Output of a DFT surrogate for materials that may not exist.

formula	method	valence offset (film less substrate) [eV]
film of BeO(0001)A on InSe(0001) [P6$_{3}$/mmc], coincidence cell 2	ML-r2SCAN+rVV10 with HSE06 band edges	-2.57
R-3c TeO3(01-12) on F-43m AlSb(100)	ML-r2SCAN+rVV10 with HSE06 band edges	-2.71
R-3m Th3N4(0001) on P-4m2 Ga2AsP(100) [zincblende (110)]	ML-r2SCAN+rVV10 with HSE06 band edges	-0.72
film of rhombohedral Al$_{2}$O$_{3}$(0001) on Bi$_{2}$Te$_{2}$Se(0001)	ML-r2SCAN+rVV10 with HSE06 band edges	-1.85
R3m KNO3(11-20) on P-3m1 HfS2(0001)	ML-r2SCAN+rVV10 with HSE06 band edges	-0.74
R-3m Ge4As2Te7(0001) on I4/mmm Sr3Ti2O7(001)	ML-r2SCAN+rVV10 with HSE06 band edges	0.85
Pnnm CaBr2(010) on P212121 GeF2(011)	ML-r2SCAN+rVV10 with HSE06 band edges	0.13
film of Lu$_{2}$Si$_{2}$O$_{7}$(110) on As$_{2}$Te$_{3}$(001)	ML-r2SCAN+rVV10 with HSE06 band edges	-3.12